monoclinic Li2NpSe3 (C2/m, No. 12)
functional: ML-r2SCAN+rVV10 shifted to the HSE06 gap
photon energy hν at the 10 per micron onset of direct absorption: 2.4 eV

monoclinic Ag3SeS3Cl (P21/c, No. 14)
functional: ML-r2SCAN + spin-orbit coupling
SOC-induced conduction-band spin splitting: 0 meV

La2O3 (Ia-3)
functional: ML-r2SCAN
cohesive energy: 7.0 eV atom⁻¹

monoclinic Sc6NiTe5 (C2/m, No. 12)
functional: ML-PBEsol
mass density: 5.6 g cm⁻³

orthorhombic F3Ge2 (Pnma, No. 62)
functional: ML-r2SCAN
cohesive energy: 3.9 eV atom⁻¹

Cd2Mg2TeSe3 (C2), (101) surface, from the bulk band edges
functional: ML-HSE06
electron affinity (EA): 4.0 eV

LiLaSeTe (R3m)
functional: ML-r2SCAN+rVV10 shifted to the HSE06 gap
photon energy hν at the 10 per micron onset of direct absorption: 3.0 eV

hexagonal Zr3AsP2 (P63/mmc, No. 194)
functional: ML-r2SCAN
solar absorptivity of the opaque material: 41 %